formula	space group	method	G [GPa]
Mg47RuSn16O16	Pmc2_1	ML-r2SCAN meta-GGA	42.9